Estimated by a model fitted to DFT

1. NiGe (001) with a Pd4S (100) overlayer: ML-estimated r²SCAN+rVV10 work of separation 3.65 J/m²